Please note that all values here are machine-learned estimates of the indicated method's results, not actual calculations or measurements. Some random noise has been added.

When PdSn3 on Si(110) with C on the Si sublattice at the interface (remark: an idealized interface) is treated with estimated r2SCAN, the interfacial segregation energy is -0.4 eV.
If estimated r2SCAN is used for the a-Zr0.9Y0.1O1.95/Si(001) interface with one Ag atom in an interstitial position (remark: an idealized interface; a learned potential made the glass), the resulting interfacial dopant segregation energy is -0.9 eV.
At the estimated r2SCAN level, the interface segregation energy (referenced to the dopant inside the semiconductor, negative if the best interface site attracts it) for the a-Ho2Si2O7/Si(001) interface with As at a site normally held by Si (remark: an idealized interface; a learned potential made the glass) is about -0.9 eV.
The entry for Sn substituting for Si at the buried interface of Ca5Ge3-covered Si(110) (remark: an idealized interface) records the estimated r2SCAN segregation energy per atom (most stable interface position minus a position inside the semiconductor) as about -1.00 eV.
If estimated r2SCAN is used for one Bi atom in place of a host Ge atom at the junction of ZrGe2 and Ge(111) (remark: an idealized interface), the resulting interface segregation energy (referenced to the dopant inside the semiconductor, negative if the best interface site attracts it) is about -1.2 eV.
The estimated r2SCAN number for the best-site segregation energy (interface minus semiconductor interior) of an interstitial N atom at the interface of Ge(111) with an overlayer of La5Si3 (remark: an idealized interface) is about -3.5 eV.
The estimated r2SCAN prediction for the segregation energy of one Mn atom in an interstitial position placed at the NiSb-on-Si(001) interface (remark: an idealized interface) is about -2.58 eV.
The estimated r2SCAN number for the minimum segregation energy (interface minus semiconductor interior, at the most favourable site) of substitutional Be where ZrGe2 (C49) meets SiGe(110) (remark: an idealized interface) is -0.6 eV.
Estimated r2SCAN | a single Hf interstitial at the plane of contact between YCu2 and SiGe(001) (remark: an idealized interface) | best-site segregation energy | about -2.8 eV
Checked the estimated r2SCAN best-site segregation energy for substitutional Ge at the plane of contact between Pt2Si and Si(111) (remark: an idealized interface) and got 0.04 eV.
Density functional theory with estimated r2SCAN puts the segregation energy (minimum dopant energy over interface sites minus its energy within the semiconductor) for S occupying one Si site at the plane of contact between Rh2Ge and SiGe(001) (remark: an idealized interface) at -1.6 eV.
The table lists the estimated r2SCAN segregation energy (dopant energy at the best interface site minus that inside the semiconductor) for a substitutional Ga atom sitting between the ScIr2 film and the SiGe(110) surface (remark: an idealized interface) as -0.9 eV.
With estimated r2SCAN, the segregation energy per atom (most stable interface position minus a position inside the semiconductor) for the H interstitial at the junction of ZrIr3 and Si(111) (remark: an idealized interface) is -1.0 eV.
Here the bulk-to-interface segregation energy for the YSb/Si(111) heterointerface hosting the C_Si substitutional defect (remark: an idealized interface) is given by estimated r2SCAN as -1.0 eV.
The table lists the estimated r2SCAN segregation energy (dopant energy at the best interface site minus that inside the semiconductor) for an interface between YIn and Si(111) containing interstitial Au (remark: an idealized interface) as -4.2 eV.
Our estimated r2SCAN estimate of the segregation energy (dopant energy at the best interface site minus that inside the semiconductor) for an extra Zn atom between lattice sites at the Si(001) face beneath a layer of Ga (α-gallium) (remark: an idealized interface) is -1.76 eV.
The estimated r2SCAN result for the segregation energy (energy change on moving the dopant from inside the semiconductor to its most stable interface site) of substitutional Si on the Ge site where a-Al2Si2O7 meets Ge(001) (remark: an idealized interface; a learned potential made the glass) is -2.9 eV.
